To the reader: each result here is what a machine-learned model estimates the named functional would give, not a calculation or measurement. Some random noise has been added.

The ML-r2SCAN prediction for the relaxed interfacial work of separation of delafossite-type PtCoO2(11-20) coated with Pd(111), with Zr at an areal density of 13.0 nm^-2 at the boundary (remark: not checked against measurements) is 4.41 J/m².
For the 1NN complex of the Na-on-Si substitution with W substituting for Ge in SiGe, ordered as zinc blende (the real alloy is random), the pair binding energy (neutral charge states, negative if unbound) expected from ML-HSE06 is about 1.7 eV.
According to ML-r2SCAN, the energy of segregation (dopant at the optimal interface site minus dopant in the semiconductor) for interstitial H where ZrW2 meets Si(001) (remark: an idealized interface) equals -1.54 eV.
The ML-HSE06 neutral-interstitial binding energy for a complex of one vacancy and two Zn on adjoining lattice sites in germanium with a single Ti interstitial attached is 1.98 eV.
Property: bulk-to-interface transfer energy (dopant energy at the best interface site minus that in the semiconductor); system: Te substituting for Si at the interface between NiGe (MnP type) and Si(001) (remark: an idealized interface); ML-r2SCAN value: -2.48 eV.
For the Mg/SiGe(001) interface with interstitial Li (remark: an idealized interface), the interfacial segregation energy (energy at the preferred interface site, taking the semiconductor interior as zero) at the ML-r2SCAN level of theory is about -1.3 eV.
For the binding energy (energy released when two neutral defects form a neutral pair) of a pair of adjacent defects in monolayer MoTe2 comprising Ga at a site normally held by Te and an adsorbed Pd atom, ML-HSE06 yields about 1.6 eV.
If you need the binding energy (cost of moving the two defects far apart, all species neutral) for the nearest-neighbour configuration of Zr substituting for C and an extra Ni atom between lattice sites in diamond, ML-HSE06 gives 2.00 eV.
The segregation energy for Mn at an interstitial site at the Si(110) face beneath a layer of Y2Au (relaxed from COD 2018284) (remark: an idealized interface), according to ML-r2SCAN, is -2.18 eV.
With ML-r2SCAN, the relaxed work of separation (cost per unit area of detaching the film, with the impurity on the more favourable face) for In(101)/tungsten carbide-type TaN(10-10) with C at an areal density of 2.4 nm^-2 between film and substrate (remark: not checked against measurements) is 0.7 J/m².
For one Ni atom in an interstitial position held at the vacancy-centred Sn4V cluster in germanium, we find the ML-HSE06 neutral-interstitial binding energy to be 2.18 eV.
This section concerns the TaC/Ge(110) interface with a single Cu interstitial (remark: an idealized interface), whose bulk-to-interface transfer energy (dopant energy at the best interface site minus that in the semiconductor) in ML-r2SCAN is -2.07 eV.
